InGa4Se5 [No. 63]; ML-HSE06+D3; formation enthalpy: -0.59 eV atom⁻¹
La8Y12Sc3Si9Ge6W2 [No. 59]; ML-r2SCAN; formation enthalpy: -0.78 eV atom⁻¹
Sc2SbTe3 [No. 8]; ML-r2SCAN+rVV10; formation enthalpy: -1.09 eV atom⁻¹
RbCu2GeS2F3 [No. 81]; ML-HSE06; formation enthalpy: -1.49 eV atom⁻¹
MnCo26Ag3Rh6 [No. 47]; ML-r2SCAN; formation enthalpy: 0.07 eV atom⁻¹
Sr2ThOC2N2 [No. 194]; ML-r2SCAN; formation enthalpy: -1.46 eV atom⁻¹
TiMgAu4 [P-3m1]; ML-r2SCAN; formation enthalpy: -0.43 eV atom⁻¹
YAs2Se6 [R3]; ML-r2SCAN+rVV10; formation enthalpy: -0.53 eV atom⁻¹